Approximate values from a learned model for real and hypothetical materials (not first-principles results)

We ran ML-optB86b-vdW on the (001) BiMnHf surface [P4/nmm, No. 129] and found that its workfunction is 4.20 eV.
We ran ML-DFT-r2SCAN on the (110) surface of HfCo [Pm-3m] and found that its workfunction is 4.10 eV.
When the (100) W6IrReZn2Y3 surface [Pm, No. 6] is calculated with ML-DFT-r2SCAN, the workfunction is 3.69 eV.
When the (011) surface of SrPtCd2 [Cmcm] is calculated with ML-DFT-r2SCAN, the workfunction is 3.10 eV.